Estimated by a model fitted to DFT

{"formula": "Si", "sg": "Fd-3m", "case": "vanadium migration by the vacancy mechanism, diamond-cubic, on Si's site, paired with a vacancy of Si, charge 0", "xc": "surrogate HSE", "migration barrier [eV]": 1.7}
{"formula": "La2O3", "sg": "P-3m1", "case": "rhenium migration by the vacancy mechanism, hexagonal, on La's site, paired with a vacancy of La, charge -1", "xc": "estimated HSE06", "hopping barrier for long-range diffusion [eV]": 2.33}
{"formula": "anatase TiO2", "case": "interstitial Bi atom [+5]", "xc": "ML-predicted r2SCAN", "migration energy [eV]": 2.14}
{"formula": "Ge", "case": "Cl interstitial, q = -1, diamond-cubic", "xc": "ML-estimated HSE06", "diffusion barrier [eV]": 1.21}
{"formula": "zinc-blende BAs", "case": "Cu(i) in charge state +2", "xc": "estimated r2SCAN", "activation energy for migration [eV]": 1.3}
{"formula": "MgO", "sg": "Fm-3m", "case": "Mn_Mg + V_Mg complex, q = -1, rock-salt", "xc": "estimated r2SCAN", "activation energy for migration [eV]": 2.22}
{"formula": "tetragonal ZrO2", "case": "In(Zr) diffusing via V(Zr) [-5]", "xc": "ML-estimated HSE06", "long-range migration barrier [eV]": 2.76}
{"formula": "3C-silicon carbide", "sg": "F-43m, cubic", "case": "interstitial vanadium diffusion, doubly positive", "xc": "ML-r²SCAN", "migration barrier [eV]": 2.48}